Estimated by a model fitted to DFT

Formula  Functional  Remark  Result
TlSbTe2(0001) with a Nb3B4(001) overlayer  ML-estimated r²SCAN+rVV10  this method failed a lab check: work of separation  interface separation energy 1.02 J/m²
MoB(110) (α-MoB structure) with a Be(0001) overlayer  ML-estimated r²SCAN+rVV10  this method has passed no lab check, and failed one on pairs that react  work of interfacial separation per unit area 3.33 J/m²
P-6m2 WN(0001) on Cmcm YGe3(010)  ML-estimated r²SCAN+rVV10  -  interface separation energy 4.6 J/m²
tetragonal GeO2(101) with an Ag(110) overlayer  ML-estimated r²SCAN+rVV10  this method failed a lab check: work of separation  interface separation energy 1 J/m²
Hf2N2S(01-11) with a Cu(111) overlayer  ML-estimated r²SCAN+rVV10  this method failed a lab check: work of separation  interface separation energy 1.5 J/m²
hexagonal YSi2(10-11) with a ZrH2(101) overlayer  ML-estimated r²SCAN+rVV10  -  interface separation energy 1.69 J/m²
P-62m Pt2Ge(10-10) on I41/amd ThCl4(101)  ML-estimated r²SCAN+rVV10  this method failed a lab check: work of separation  interface separation energy 0.46 J/m²
Ir2P(110) with a BaMoO3(100) overlayer  ML-estimated r²SCAN+rVV10  -  interface separation energy 2.09 J/m²
ThO2(111) with a SnSe(100) (Pnma) overlayer  ML-estimated r²SCAN+rVV10  -  interface separation energy 0.45 J/m²
Pt(100) with a LaMg(100) overlayer  ML-estimated r²SCAN+rVV10  -  interface separation energy 4.78 J/m²
P63/mmc Ru(10-10) on Fd-3m PrMg2(100)  ML-estimated r²SCAN+rVV10  -  interface separation energy 3.72 J/m²
Mg3NF3(100) with a ScB2(11-20) overlayer  ML-estimated r²SCAN+rVV10  this method failed a lab check: work of separation  interface separation energy 1.41 J/m²
PdTe(0001) with a LaPb3(111) overlayer  ML-estimated r²SCAN+rVV10  -  interface separation energy 1.85 J/m²
Fd-3m Ti2C(100) on P4/nmm BaHBr(001)  ML-estimated r²SCAN+rVV10  this method failed a lab check: work of separation  interface separation energy 0.53 J/m²
ZrC(001) (rock salt structure) with a Li(110) overlayer  ML-estimated r²SCAN+rVV10  this method has passed no lab check, and failed one on pairs that react  work of interfacial separation per unit area 1.6 J/m²
cubic HfO2(111) with a CoB(001) overlayer  ML-estimated r²SCAN+rVV10  this method failed a lab check: work of separation  interface separation energy 1.49 J/m²
I41md NbAs(103) on P4/mmm MnIr(110)  ML-estimated r²SCAN+rVV10  -  interface separation energy 3.21 J/m²
Fm-3m NbN(100) on P-3m1 Ag2F(10-10)  ML-estimated r²SCAN+rVV10  -  interface separation energy 2.03 J/m²
Ag3AsS3(11-20) with a TaS2(0001) overlayer  ML-estimated r²SCAN+rVV10  this method failed a lab check: work of separation  interface separation energy 0.42 J/m²
SrTiO3(110) with a HgPo(110) overlayer  ML-estimated r²SCAN+rVV10  this method failed a lab check: work of separation  interface separation energy 0.46 J/m²
tetragonal PbTiO3(100) with a Bi2O2Se(103) overlayer  ML-estimated r²SCAN+rVV10  -  interface separation energy 1.19 J/m²
Na2PtO2(001) with a La2O2Te(103) overlayer  ML-estimated r²SCAN+rVV10  -  interface separation energy 1.01 J/m²
MgO(100) with a PdAs2(100) overlayer  ML-estimated r²SCAN+rVV10  this method failed a lab check: work of separation  interface separation energy 0.57 J/m²
Na3As(0001) with a Ti2C(100) overlayer  ML-estimated r²SCAN+rVV10  this method failed a lab check: work of separation  interface separation energy 1.2 J/m²